Estimates from a network trained on simulations for possibly hypothetical materials (not calculations).

## PdMnFeO3 [P21/m]
ML-r2SCAN+rVV10 results
vibrational free energy (200 K): 44 meV/atom

## Mn3 O7 Zn1 [R-3]
ML-r2SCAN+U results
vibrational free energy (200 K): 73 meV/atom

## C1 La3 Ni1 [Pm-3m]
ML-r2SCAN meta-GGA results
vibrational free energy (200 K): -16 meV/atom

## Mn1 O6 Sr1 W1 [P312]
ML-r2SCAN+U results
vibrational free energy (200 K): 59 meV/atom

## CuBrCl [C2]
ML-r2SCAN+rVV10 results
vibrational free energy (200 K): -3 meV/atom

## As3 Ga2 Li3 Mg6 N4 [P63/mmc]
ML-r2SCAN+rVV10 results
vibrational free energy (200 K): 45 meV/atom

## CaI2 [P-3m1]
ML-r2SCAN+rVV10 results
vibrational free energy (200 K): -23 meV/atom

## Cr1 F12 Rb6 [R-3]
ML-r2SCAN meta-GGA results
vibrational free energy (200 K): 11 meV/atom

## SrCaTi8P12O48 [P-1]
ML-r2SCAN meta-GGA results
vibrational free energy (200 K): 85 meV/atom

## Bi1 O8 Pt3 [R-3m]
ML-r2SCAN meta-GGA results
vibrational free energy (200 K): 59 meV/atom

## Ir1 Mg3 O5 [Immm]
ML-r2SCAN meta-GGA results
vibrational free energy (200 K): 66 meV/atom

## Nd1 O6 Ru1 Y2 [C2/m]
ML-r2SCAN meta-GGA results
vibrational free energy (200 K): 49 meV/atom

## Ag1 Br4 Lu1 [Pbcn]
ML-r2SCAN+rVV10 results
vibrational free energy (200 K): -26 meV/atom

## Ge1 K2 Se3 [P-1]
ML-r2SCAN+rVV10 results
vibrational free energy (200 K): -11 meV/atom

## Co1 Te3 W1 [P21/m]
ML-r2SCAN+rVV10 results
vibrational free energy (200 K): -3 meV/atom

## double perovskite La2CoIrO6
ML-r2SCAN meta-GGA results
vibrational free energy (200 K): 41 meV/atom

## Na5ReO6 [C2/m]
ML-r2SCAN meta-GGA results
vibrational free energy (200 K): 50 meV/atom

## Na(CH4ON2)Cl·H2O [C2]
ML-r2SCAN+rVV10 results
vibrational free energy (200 K): 183 meV/atom

## Ag2 Al2 Se1 Te3 [C2]
ML-r2SCAN+rVV10 results
vibrational free energy (200 K): -7 meV/atom

## Mo1 N5 Ta2 [P2/c]
ML-r2SCAN meta-GGA results
vibrational free energy (200 K): 65 meV/atom

## Si2SeO3 [P3]
ML-r2SCAN+rVV10 results
vibrational free energy (200 K): 76 meV/atom

## Mn1 Sb1 [P63/mmc]
ML-r2SCAN meta-GGA results
vibrational free energy (200 K): -3 meV/atom

## Nb2O5 [P21212]
ML-r2SCAN meta-GGA results
vibrational free energy (200 K): 61 meV/atom

## Au1 Ni7 Si8 [P-1]
ML-r2SCAN meta-GGA results
vibrational free energy (200 K): 33 meV/atom

## Ag1 F5 Sr1 [C2/c]
ML-r2SCAN meta-GGA results
vibrational free energy (200 K): 20 meV/atom

## Co1 Cr4 Ni1 O8 [F-43m]
ML-r2SCAN+U results
vibrational free energy (200 K): 68 meV/atom

## La2Mg2Te5 [R-3c]
ML-r2SCAN+rVV10 results
vibrational free energy (200 K): -16 meV/atom

## O12 Tl6 W1 [R-3]
ML-r2SCAN meta-GGA results
vibrational free energy (200 K): 35 meV/atom

## Ba1 Hg1 O5 Y2 [Immm]
ML-r2SCAN meta-GGA results
vibrational free energy (200 K): 30 meV/atom

## Ce2 Ga2 O7 [Fd-3m]
ML-r2SCAN+U results
vibrational free energy (200 K): 49 meV/atom

## F4 Se1 [P212121]
ML-r2SCAN+rVV10 results
vibrational free energy (200 K): 36 meV/atom

## Au1 Ho1 S1 Se1 [P3m1]
ML-r2SCAN+rVV10 results
vibrational free energy (200 K): -10 meV/atom